Surrogate-model predictions

* Fm-3m CoSi2(111) on P6/mmm BaAg5(0001): ML-r2SCAN+rVV10 work of separation 2.08 J/m²